| Crystal | Space group | System | Theory | Remark | Result |
|---|---|---|---|---|---|
| a-Ge-As-Te (36 at.% As and 8 at.% Te, balance Ge) | - | - | ML-r²SCAN+rVV10 | a learned potential made the glass | formation energy E_f 0.12 eV/atom |
| a-Se-Ge-Si-Ga (21 at.% Ge, 13 at.% Si and 9 at.% Ga, balance Se) | - | - | ML-HSE06 | a learned potential made the glass | estimated bandgap without tail states 2.28 eV |
| Mg | P6/mmm | dilute Cr impurity | ML-r2SCAN | - | ΔH_sol (elemental solute reference) 0.75 eV |
| interface of Ga0.75In0.25Sb with In0.3125Ga0.6875As0.1875Sb0.8125 grown on InAs(001) | - | - | ML-HSE06+SOC | this method failed a lab check | barrier height for electrons going from In0.25Ga0.75Sb to In0.3125Ga0.6875As0.1875Sb0.8125 -0.21 eV |
| LiF·2H2O | Pmc21 | - | ML-HSE06 | - | electronic contribution to the dielectric constant 1.92 |
| Pu3CuCs2O12 | P-1 | - | ML-r²SCAN+U | - | bulk modulus B0 40.7 GPa |
| Co (0001) on 4H-type SiC (11−20) | - | - | ML-r²SCAN+rVV10 with HSE06 band edges | - | Schottky barrier Φn 1.49 eV |
| InPO4 | Pnma | - | ML-HSE06 | without LO-TO splitting | ω_max(Γ) 1190 cm^-1 |
| Cu | Fm-3m | dilute Ru solute | ML-r2SCAN | - | ΔH_sol (elemental solute reference) 1.06 eV |
| C6H14BrNO3Zn | P-1 | - | ML-r²SCAN+rVV10 | - | effective mass of holes 9.0 m_e |
| Ni (111) on Ta2C (01−12) | - | - | ML-r²SCAN+rVV10 | this method failed a lab check | work of separation (WoS) 4.17 J m⁻² |
| In2Te2O | I41md | - | ML-r²SCAN+rVV10 | without LO-TO splitting | ω_max(Γ) 547 cm^-1 |
| (118) Fe2Sr3O6 surface | I4/mmm | from the bulk band edges | ML-HSE06 | - | ionization energy 4.76 eV |
| ordered Mg0.25Cd0.75O | P-43m | Dy substitutional on Cd (DyCd), under the most favorable growth conditions for the defect | ML-r²SCAN with HSE06 band edges | further charges may be stable | midgap formation energy -0.97 eV |
| amorphous Ga63Al37 oxynitride with 33% N | - | - | ML-r2SCAN | a learned potential made the glass | ε(0) 11.1 |
| Co6Mg2Sr12O25 | C2/m | - | ML-r²SCAN+U | - | effective mass of holes 4.4 m_e |
| MnCa | Pm-3m | - | ML-r2SCAN | - | bulk resistivity at room temperature 27.8 μΩ·cm |
| Hf7Sr2O16 | R-3 | La substitutional on Sr (LaSr), under the most favorable growth conditions for the defect | ML-r²SCAN with HSE06 band edges | further charges may be stable | midgap formation energy -1.59 eV |
| interface of Cd0.8125Mg0.1875S0.8125Te0.1875 with Ga0.75Al0.25P grown on GaSb(001) | - | - | ML-HSE06+SOC | this method failed a lab check | barrier height for holes going from Cd0.8125Mg0.1875S0.8125Te0.1875 to Al0.25Ga0.75P -0.83 eV |
| AlGaZn3Se6 | R3 | Mg substitutional on Al (MgAl), under the most favorable growth conditions for the defect | ML-r²SCAN with HSE06 band edges | further charges may be stable | midgap formation energy 0.21 eV |
| CoHf2Pd6 | Ibam | - | ML-r2SCAN | - | plasma energy 3.16 eV |
| TaTc on amorphous Al2O3 with 2 O/nm² between them | - | - | ML-r2SCAN | a learned potential made the glass; this method failed a lab check | effective metal work function 4.13 eV |
| InAl2P3 | Cc | interstitial Zn | an ML model of the study of a defect (r²SCAN, against HSE06's band edges) | further charges may be stable | defect formation energy (DFE) with EF at the center of the band gap, under defect-favoring growth conditions 2.23 eV |
| cubic BN (100) on an α-ZnAl2S4 (100) substrate | - | - | ML-r²SCAN+rVV10 with HSE06 band edges | - | barrier height for holes going from BN to ZnAl2S4 0.11 eV |
| Bi2Y4O | I4mm | - | ML-r2SCAN | - | formation enthalpy -1.47 eV/atom |
| CrVS4I2O16 | C2/m | - | ML-r²SCAN+U | - | estimated bandgap 1.13 eV |
| ScGa/CdSe (0001) Schottky contact | - | - | ML-r²SCAN with HSE06 band edges | this method failed a lab check | Schottky barrier Φn -0.60 eV |
| ordered ZnSe0.5S0.5 | P3m1 | neutral S-site vacancy (VS), in the sulfur-rich limit | ML-r2SCAN | - | defect formation enthalpy ΔHf 4.02 eV |
| Ti4Sr3BaO12 | I4mm | Nb substitutional on Ti (NbTi) | an ML model of the study of a defect (r²SCAN, against HSE06's band edges, with one trapped carrier's self-interaction removed) | further charges may be stable | defect formation energy (DFE) with EF at the center of the band gap, under defect-favoring growth conditions -0.82 eV |
| PtHf | Cmcm | neutral Pt-site vacancy (VPt), in the platinum-rich limit | ML-r2SCAN | - | defect formation enthalpy ΔHf 3.42 eV |
| Ta alloyed with La (T = 900 K) | - | - | ML-r2SCAN | - | GB segregation free energy -1.30 eV |
| a-TaLaAlON (17.7 at.% Ta, 8.9 at.% La, 8.9 at.% Al, 51.6 at.% O and 12.9 at.% N) | - | - | ML-r2SCAN | a learned potential made the glass | energy of formation -2.76 eV/atom |